Machine-learning estimates for real and hypothetical materials (not calculations)

[ML-r²SCAN+rVV10 with HSE06 band edges] Ba3Si2As4 (space group C2/c), Sn atom occupying an As lattice site, under the most favorable growth conditions for the defect (remark: further charges may be stable): formation energy with the Fermi level at midgap = 1.5 eV
[ML-DFT (r2SCAN)] GeO2 (space group Cc), oxygen–germanium anti-site defect pair, charge: 0: site-exchange energy for two neighboring atoms = 10.1 eV
[ML-r²SCAN+rVV10] amorphous As13S87 (remark: a learned potential made the glass): Young's modulus (Y) = 11 GPa
[ML-r²SCAN+rVV10] CdCN2 (01-12) on a hexagonal MoTe2 (0001) substrate (remark: this method failed a lab check): work per unit area to separate the interface into two free surfaces = 0.4 J m-2
[ML-DFT (r2SCAN)] BaY2O4 (space group Cmce), (100) facet: ionization potential (IP) = 4.2 eV
[ML-r²SCAN+rVV10] Al5C3N (0001) on a La2O2Te (102) substrate (remark: this method failed a lab check): work per unit area to separate the interface into two free surfaces = 0.8 J m-2
[ML-r²SCAN+rVV10] amorphous 75.3ZrO2-17.6Y2O3-7.1TeO2 (mol%) (remark: a learned potential made the glass): ΔEf = -3.6 eV per atom
[ML-HSE06+SOC] Al0.1875Ga0.8125As0.625P0.375/Cd0.375Mg0.625S0.125Se0.6875Te0.1875 interface, coherently strained to (001)-oriented Zn0.625Cd0.375Se (remark: this method failed a lab check): conduction-band edge of the second layer above that of the first layer = -0.1 eV
[ML-DFT (r2SCAN)] Er2S3 (space group C2/m): me* = 0.5 m_0
[ML-hybrid DFT (HSE06)] Ta2O5 (space group C2/c), vacant Ta site (remark: further charges may be stable): (+1/0) charge transition level above the VBM = 1.0 eV
[ML-r²SCAN+rVV10 with HSE06 band edges] ordered GeSe0.8S0.2 (space group Cmc21), S-on-Ge antisite, under the most favorable growth conditions for the defect (remark: further charges may be stable): formation energy with the Fermi level at midgap = 1.6 eV
[ML-hybrid DFT (HSE06)] SrAl2O4 (space group Cmcm), La on Al's site (remark: further charges may be stable): (+1/0) charge transition level above the VBM = 0.9 eV
[ML-DFT (r2SCAN)] Mo2Pt9Zn (space group P4/mmm): B0 = 259 GPa
[ML-r²SCAN+rVV10 with HSE06 band edges] monolayer ZrS3 on AuAl2(111) (remark: this method failed a lab check): Schottky barrier to the conduction band = 0.2 eV
[ML-r²SCAN+rVV10 with HSE06 band edges] Ta2Se/single-layer ZrS2 contact (remark: this method failed a lab check): Schottky barrier to the conduction band = 0.3 eV
[ML-r²SCAN+U] Rb2Ca3Bi2O9 (space group R32): shear modulus G = 34 GPa